Estimated by a model fitted to DFT

ML-estimated r2SCAN+rVV10 gives the Nb(111)/LuPd(111) interface a work of separation of 3.78 J/m². ML-estimated r2SCAN+rVV10 predicts that the Ca(111)/TiAl(001) interface has a work of separation of 1.94 J/m². ML-estimated r2SCAN+rVV10 predicts that the K2O(111)/Ag2BaS2(10-11) interface has a work of separation of 0.63 J/m². ML-estimated r2SCAN+rVV10 gives P213 PdGa(100) on I4/m Ti5Te4(100) a work of separation of 0.89 J/m². ML-estimated r2SCAN+rVV10 predicts that the YB12(111)/Re(0001) interface has a work of separation of 6.24 J/m². ML-estimated r2SCAN+rVV10 gives Fm-3m ScAs(100) on I4/mmm TiAl3(001) a work of separation of 2.51 J/m². ML-estimated r2SCAN+rVV10 predicts that the Nb3Si2(110)/YB12(111) interface has a work of separation of 5.13 J/m². ML-estimated r2SCAN+rVV10 gives Sb(0001) bonded to Al-terminated Ti2AlN(0001) (remark: this method has passed no lab check, and failed one on pairs that react) a work of separation of 0.89 J/m². ML-estimated r2SCAN+rVV10 predicts that the TiC(100)/cubic CdS(110) interface (remark: this method failed a lab check: work of separation) has a work of separation of 0.66 J/m². ML-estimated r2SCAN+rVV10 predicts that the TiAl3(112)/BaF2(111) interface (remark: this method failed a lab check: work of separation) has a work of separation of 0.69 J/m². ML-estimated r2SCAN+rVV10 gives Fd-3m LuRh2(111) on P63/mmc Ti(0001) a work of separation of 5.85 J/m². ML-estimated r2SCAN+rVV10 predicts that Pm-3m ScPd3(111) on P3221 SiO2(10-10) (remark: this method failed a lab check: work of separation) has a work of separation of 2.88 J/m². ML-estimated r2SCAN+rVV10 predicts that Pnma Sr2Ge(100) on P63/mmc BaAgSb(10-10) has a work of separation of 0.94 J/m². ML-estimated r2SCAN+rVV10 gives the Ti(10-10)/NdMg2(110) interface a work of separation of 2.76 J/m². ML-estimated r2SCAN+rVV10 gives the LaCd(110)/Sr2Ru3O10(10-1) interface a work of separation of 4.75 J/m². ML-estimated r2SCAN+rVV10 predicts that the TiS3(001)/GaF3(0001) interface has a work of separation of 0.19 J/m². ML-estimated r2SCAN+rVV10 predicts that P63/mcm Nb5N6(0001) on P-6m2 TaN(11-20) has a work of separation of 2.2 J/m². ML-estimated r2SCAN+rVV10 predicts that Fe(110) bonded to NiSi2(111) (remark: this method has passed no lab check, and failed one on pairs that react) has a work of separation of 3.65 J/m². ML-estimated r2SCAN+rVV10 gives the WC(11-20)/ZnPtF6(01-12) interface (remark: this method failed a lab check: work of separation) a work of separation of 3.46 J/m². ML-estimated r2SCAN+rVV10 gives the As(0001)/La2SiO5(010) interface (remark: this method failed a lab check: work of separation) a work of separation of 0.38 J/m². ML-estimated r2SCAN+rVV10 predicts that Cr(110) on MgTiO3(10−14) (ilmenite structure) (remark: this method failed a lab check: a work of adhesion's change between two substrates) has a work of separation of 1.84 J/m². ML-estimated r2SCAN+rVV10 gives the Mo2B(001)/CaGeN2(001) interface (remark: this method failed a lab check: work of separation) a work of separation of 3.59 J/m². ML-estimated r2SCAN+rVV10 gives the ferroelectric orthorhombic HfO2(110)/tetragonal ZrO2(100) interface a work of separation of 3.51 J/m². ML-estimated r2SCAN+rVV10 gives the ThSe(100)/Na2Se(111) interface (remark: this method failed a lab check: work of separation) a work of separation of 0.31 J/m².